Learned estimates of DFT results for possibly hypothetical materials.

| compound | method | remark | result |
|---|---|---|---|
| amorphous La14Te51S35 | ML-DFT-HSE06 | a learned potential made the glass | predicted Eg (without band tails) 1.60 eV |
| Si0.84La0.16O1.349N0.381 glass | ML-DFT-HSE06 | a learned potential made the glass | predicted E_gap (incl. tail states) 4.65 eV |
| amorphous Co52Si48 oxynitride with 27% N | ML-DFT-HSE06 | a learned potential made the glass | predicted E_gap (incl. tail states) 3.56 eV |
| Si0.55Sr0.45O0.979N0.381 glass | ML-DFT-HSE06 | a learned potential made the glass | predicted E_gap (incl. tail states) 3.98 eV |
| amorphous Y68Ga21Sr11 oxide | ML-DFT-r2SCAN | a learned potential made the glass | predicted E_gap (incl. tail states) 3.80 eV |
| 34.1Al2O3·24.6La2O3·41.3SiO2 glass | ML-DFT-HSE06 | a learned potential made the glass | predicted E_gap (incl. tail states) 5.53 eV |
| Ge3Te40Se57 glass | ML-DFT-HSE06 | a learned potential made the glass | predicted Eg (without band tails) 1.53 eV |
| amorphous Te36Si15Se49 | ML-DFT-HSE06 | a learned potential made the glass | predicted Eg (without band tails) 1.83 eV |
| amorphous Ta27As30Te43 | ML-DFT-HSE06 | a learned potential made the glass | predicted Eg (without band tails) 1.73 eV |
| amorphous Ge16As13Se49Te22 | ML-r2SCAN+D3 | a learned potential made the glass | predicted Eg (without band tails) 1.45 eV |
| amorphous La49Si42Ta9 oxynitride with 14% N | ML-DFT-HSE06 | a learned potential made the glass | predicted E_gap (incl. tail states) 4.59 eV |
| Si0.58Ta0.33Y0.09O1.595N0.35 glass | ML-DFT-HSE06 | a learned potential made the glass | predicted E_gap (incl. tail states) 3.85 eV |
| Si0.57La0.35Ti0.08O0.99N0.557 glass | ML-DFT-HSE06 | a learned potential made the glass | predicted E_gap (incl. tail states) 3.62 eV |
| 39.7La2O3·32.8Al2O3·27.6SiO2 glass | ML-DFT-HSE06 | a learned potential made the glass | predicted E_gap (incl. tail states) 5.36 eV |
| amorphous As29Ga13Ge11Te34S13 | ML-r2SCAN+D3 | a learned potential made the glass | predicted Eg (without band tails) 1.21 eV |
| amorphous Si69Mg23Y4Ta4 oxynitride with 6% N | ML-DFT-HSE06 | a learned potential made the glass | predicted E_gap (incl. tail states) 4.94 eV |
| Si0.94Ti0.06O1.31N0.46 glass | ML-DFT-r2SCAN | a learned potential made the glass | predicted E_gap (incl. tail states) 2.27 eV |
| Si0.76Ti0.24ON0.667 glass | ML-DFT-HSE06 | a learned potential made the glass | predicted E_gap (incl. tail states) 2.97 eV |
| 34.2Al2O3·63SiO2·2.7Y2O3 glass | ML-DFT-r2SCAN | a learned potential made the glass | predicted E_gap (incl. tail states) 4.52 eV |
| 31.6Al2O3·52.9SiO2·11Sc2O3·4.4Ta2O5 glass | ML-DFT-r2SCAN | a learned potential made the glass | predicted E_gap (incl. tail states) 4.20 eV |
| amorphous Ge57Ti22Y21 oxide | ML-DFT-HSE06 | a learned potential made the glass | predicted E_gap (incl. tail states) 4.61 eV |
| La0.56Si0.44O0.878N0.561 glass | ML-DFT-r2SCAN | a learned potential made the glass | predicted E_gap (incl. tail states) 2.96 eV |
| As46Se48S6 glass | ML-r2SCAN+D3 | a learned potential made the glass | predicted Eg (without band tails) 1.68 eV |
| amorphous Ge36Si6S36Te22 | ML-r2SCAN+D3 | a learned potential made the glass | predicted Eg (without band tails) 1.45 eV |